# Properties predicted by machine learning for real and hypothetical materials

With ML-r²SCAN, we obtain for TiAu4Al (Cmmm) a daylight through a 10 nm film of 19.8 %.
With ML-r²SCAN, we obtain for SrCu2Al2 (P4/nmm) a daylight through a 10 nm film of 33.4 %.
Calculations on Sn3InZr (C2/m) with ML-r²SCAN yield a daylight through a 10 nm film of 12.8 %.
Calculations on Mo6AsSi (P4/mmm) with ML-r²SCAN yield a daylight through a 10 nm film of 12.5 %.
With ML-r2SCAN+rVV10, we obtain for Bi2ZnAuRu (I-4m2) a daylight through a 10 nm film of 20.3 %.
With ML-r²SCAN, we obtain for SbNi9Ru2 (P4/mmm) a daylight through a 10 nm film of 16.9 %.
With ML-r²SCAN, we obtain for Ni3AlO4 (P-43m) a daylight through a 10 nm film of 80.5 %.
Calculations on Sc7Mn6Nb2Si4Ge8 (P1) with ML-r²SCAN yield a daylight through a 10 nm film of 24.6 %.
Calculations on ScCaPd2As2 (P-3m1) with ML-r²SCAN yield a daylight through a 10 nm film of 33.9 %.
With ML-r²SCAN, we obtain for Nb3ScP4 (P2/c) a daylight through a 10 nm film of 28.0 %.
With ML-r²SCAN, we obtain for Ca4GaSi2Ni7Pd2 (R-3m) a daylight through a 10 nm film of 32.1 %.
With ML-r²SCAN, we obtain for Rh3Li (Pmmn) a daylight through a 10 nm film of 13.4 %.
Calculations on ZnCu2NiTi4 (R-3m) with ML-r²SCAN yield a daylight through a 10 nm film of 27.8 %.
With ML-r²SCAN, we obtain for ZnRhW (R3) a daylight through a 10 nm film of 13.2 %.
With ML-r²SCAN, we obtain for Zn5Rh2Sr5 (C2/m) a daylight through a 10 nm film of 37.0 %.
With ML-r²SCAN, we obtain for Cr8Mn5B4 (P-42m) a daylight through a 10 nm film of 16.2 %.